the Ti(0001)/1L HfS2 junction was studied in ML-r2SCAN+rVV10 with HSE06 band edges (remark: this method failed a lab check), where its n-type SBH equals 0.6 eV.
the PdBi2/1L WSi2N4 junction was studied in ML-r2SCAN+rVV10 with HSE06 band edges (remark: this method failed a lab check), where its n-type SBH equals 0.7 eV.
the VN(100)/1L MoTe2 junction was studied in ML-r2SCAN+rVV10 with HSE06 band edges (remark: this method failed a lab check), where its n-type SBH equals 0.3 eV.
the In(001)/1L MoSSe (Se side down) junction was studied in ML-r2SCAN+rVV10 with HSE06 band edges (remark: this method failed a lab check), where its n-type SBH equals 0.7 eV.
the Mo(111)/1L MoSSe (S side down) junction was studied in ML-r2SCAN+rVV10 with HSE06 band edges (remark: this method failed a lab check), where its n-type SBH equals 0.7 eV.
Within ML-r2SCAN+rVV10 with HSE06 band edges, monolayer MoSe2 on PdTe2 (remark: this method failed a lab check) is found to have an n-type SBH of 0.9 eV.
monolayer Bi2Te3 on Bi(01-12) was studied in ML-r2SCAN+rVV10 with HSE06 band edges (remark: this method failed a lab check), where its n-type SBH equals -0.7 eV.
Within ML-r2SCAN+rVV10 with HSE06 band edges, the ZrC(100)/1L WSSe (S side down) junction (remark: this method failed a lab check) is found to have an n-type SBH of 0.2 eV.